formula, space group, functional, γ_surf [J/m²]
trigonal Pd2AgSi3Zr2P6 (10-13), P3m1, ML-PBEsol, 1.13